Neural-network predictions for known or invented materials (not first-principles results):

| compound | space group | system | theory | remark | result |
|---|---|---|---|---|---|
| cubic indium oxide hydroxide | P213 | - | ML-r²SCAN | without LO-TO splitting | highest phonon wavenumber at q = 0 (without LO–TO splitting) 2724 cm-1 |
| monoclinic Ca2CrSnO6 | P21/c | chromium-on-tin antisite (CrSn), in the growth that favours it most | ML-r2SCAN with HSE06 band edges | further charges may be stable | formation energy (E_F = E_g/2) 0.20 eV |